Output of a DFT surrogate for real and hypothetical materials (not first-principles results):

According to ML-r2SCAN+rVV10, Y(0001) on HfSiO4(101) (zircon structure) (remark: this method failed a lab check) has an ideal work of separation (W<sub>sep</sub>) of 2.00 J m⁻².
At the ML-r2SCAN+rVV10 level, La<sub>2</sub>PbS<sub>4</sub> [Pnma, no. 62] (remark: without LO-TO splitting) shows a highest phonon wavenumber at q = 0 (without LO–TO splitting) of 306 cm⁻¹.
According to ML-DFT-r2SCAN, amorphous Si55N24H21 at 2.273 g/cm³ (remark: a learned potential made the glass) has a low-frequency dielectric constant of 10.8.
At the ML-DFT-r2SCAN level, Cs<sub>2</sub>O<sub>4</sub>TiTl<sub>2</sub> [P-1, no. 2] shows a compression modulus of 18.7 GPa.
According to ML-DFT-r2SCAN, AuCuNbRh<sub>2</sub>V [Fmm2, no. 42] has a modulus of rigidity of 75 GPa.
At the ML-DFT-HSE06 level, a chlorine-on-hydrogen antisite defect in C<sub>12</sub>H<sub>11</sub>ClO<sub>4</sub>S [P-1, no. 2] (remark: further charges may be stable) shows an ε(0/-) − E<sub>v</sub> of 3.50 eV.
According to ML-r2SCAN+rVV10 with HSE06 band edges, kesterite-type Cu<sub>2</sub>ZnGeTe<sub>4</sub> (001) contacted by cubic RuAl (110) (remark: this method failed a lab check) has a Schottky barrier height for electrons of 0.11 eV.
At the ML-DFT-r2SCAN level, BaPdSi<sub>2</sub> [Pmmn, no. 59] shows a bare plasma frequency ω<sub>pl</sub> of 3.93 eV.
At the ML-DFT-r2SCAN level, Mn6Zn4Co3Ni9N2 [P1] shows a modulus of rigidity of 74 GPa.
According to ML-DFT-r2SCAN, K2VO2S [Cmcm] has a low-frequency dielectric constant of 8.4.
At the ML-r2SCAN+U+rVV10 and HSE06 level, Br<sub>3</sub>CrFr [C2/m, no. 12] shows a high-frequency dielectric constant of 3.32.
According to ML-DFT-r2SCAN, a Co<sub>8</sub>Ga(2-1-13) slab [R-3, no. 148] has an E<sub>vac</sub> − E<sub>F</sub> of 4.92 eV.
At the ML-r2SCAN+rVV10 with HSE06 band edges level, orthorhombic BaZnOS (010) with a rhombohedral InBO<sub>3</sub> (10-11) overlayer shows a band offset VBM(InBO<sub>3</sub>) − VBM(BaZnOS) of -1.67 eV.
At the ML-DFT-r2SCAN level, tellurium in palladium at 850 K shows a free energy of grain boundary segregation of -0.50 eV.
According to ML-r2SCAN+rVV10, the NiAl (110)/NaF (001) interface (remark: this method failed a lab check) has an ideal work of separation (W<sub>sep</sub>) of 0.40 J m⁻².
According to ML-DFT-r2SCAN, a neutral Ge vacancy in Au2PdGe [P21/m] (Ge-rich) has a defect formation energy of 0.70 eV.
According to ML-RPBE, an As<sub>2</sub>Cr<sub>2</sub>GeSi(010) slab [Pbam, no. 55] has a ΔE_O (RPBE) of 0.04 eV.
At the ML-DFT-HSE06 level, F<sub>12</sub>LiNaPd<sub>3</sub>RbTl [P-1, no. 2] shows a predicted E<sub>gap</sub> of 2.90 eV.
According to ML-DFT-r2SCAN, AgMgO<sub>4</sub>P [P2<sub>1</sub>, no. 4] has a hole effective mass m<sub>h</sub>* of 5.8 m₀.
At the ML model of the study of adsorption in HSE06+D4 (starting from r2SCAN+rVV10's structures) level, the (001) surface of Sc3SiSe [P21/m] shows a ΔE<sub>ads</sub>(CO) at the HSE06-D4 level of -2.92 eV.
According to ML-r2SCAN+rVV10 with HSE06 band edges, rhombohedral CsICl<sub>2</sub> (11-20) contacted by B2 TbZn (100) (remark: this method failed a lab check; 4f levels left out) has a Schottky barrier height for electrons of 1.11 eV.
According to ML-DFT-r2SCAN, amorphous HfSiO<sub>4</sub> with a BiV metal gate (remark: a learned potential made the glass) has a work per unit area to separate the interface without relaxation of 0.12 J m⁻².
According to ML-HSE06 + spin-orbit coupling, the junction between Ga<sub>0.375</sub>In<sub>0.625</sub>As and AlSb<sub>0.5</sub>As<sub>0.5</sub> on a (001) In<sub>0.625</sub>Al<sub>0.375</sub>As substrate (remark: this method failed a lab check) has a band offset CBM(AlAs<sub>0.5</sub>Sb<sub>0.5</sub>) − CBM(In<sub>0.625</sub>Ga<sub>0.375</sub>As) of 0.99 eV.
According to an ML model of a dielectric-dependent hybrid + spin-orbit coupling, β-Ga2O3/β-Al1.25Ga0.75O3 on β-Ga2O3(001) (remark: this method failed a lab check) has a band offset CBM(β-Al<sub>1.25</sub>Ga<sub>0.75</sub>O<sub>3</sub>) − CBM(β-Ga<sub>2</sub>O<sub>3</sub>) of 1.09 eV.